Surrogate-model predictions

When MoP(10-10) (P-6m2) on a CaMg2N2(0001) (P-3m1) substrate is calculated with ML-estimated r2SCAN+rVV10 (remark: this method failed a lab check: work of separation), the ideal work of separation is 1.2 J/m². When FeB(110) (Pnma) on a Nb(100) (Im-3m) substrate is calculated with ML-estimated r2SCAN+rVV10, the ideal work of separation is 4.1 J/m². When GaN(10-10) (P6_3mc) on a CaUO4(01-12) (R-3m) substrate is calculated with ML-estimated r2SCAN+rVV10, the ideal work of separation is 1.1 J/m². We ran ML-estimated r2SCAN+rVV10 on TiAl3(101) (I4/mmm) on a Nb(100) (Im-3m) substrate and found that its ideal work of separation is 3.8 J/m². When I4/mcm Ta2B(001) on Fd-3m LaPt2(100) is calculated with ML-estimated r2SCAN+rVV10, the ideal work of separation is 3.8 J/m². When TlInS2(0001) (P6_3/mmc) on a CrBr3(0001) (R-3) substrate is calculated with ML-estimated r2SCAN+rVV10, the ideal work of separation is 0.2 J/m². When SrAg5(10-10) (P6/mmm) on a W2B(001) (I4/mcm) substrate is calculated with ML-estimated r2SCAN+rVV10, the ideal work of separation is 2.8 J/m². We ran ML-estimated r2SCAN+rVV10 on Zr3AlN(021) (Cmcm) on a MoP(10-10) (P-6m2) substrate and found that its ideal work of separation is 3.9 J/m². When R-3m Bi2Te2S(0001) on Pmn21 Cu2HgSiS4(010) is calculated with ML-estimated r2SCAN+rVV10, the ideal work of separation is 0.3 J/m². When a Be(0001) coating on ZnO(11−20) (wurtzite structure) is calculated with ML-estimated r2SCAN+rVV10 (remark: this method failed a lab check: a work of adhesion's change between two substrates), the ideal work of separation is 1.8 J/m². We ran ML-estimated r2SCAN+rVV10 on Fm-3m GeTe(100) on Fm-3m KBr(100) and found that its ideal work of separation is 0.2 J/m². We ran ML-estimated r2SCAN+rVV10 on Cs(110) (Im-3m) on a LaNi2(100) (Fd-3m) substrate and found that its ideal work of separation is 0.7 J/m². We ran ML-estimated r2SCAN+rVV10 on TlBiS2(01-12) (R-3m) on a RbTmS2(10-11) (R-3m) substrate and found that its ideal work of separation is 0.7 J/m². When NbIr(100) (P4/mmm) on a BiFeO3(11-20) (R3c) substrate is calculated with ML-estimated r2SCAN+rVV10 (remark: this method failed a lab check: work of separation), the ideal work of separation is 3.9 J/m². When VN(100) (Fm-3m) on a KSnAs(10-10) (P6_3mc) substrate is calculated with ML-estimated r2SCAN+rVV10 (remark: this method failed a lab check: work of separation), the ideal work of separation is 0.8 J/m². We ran ML-estimated r2SCAN+rVV10 on I4/mmm Ba4As2O(101) on F-43m BeSe(110) and found that its ideal work of separation is 0.4 J/m².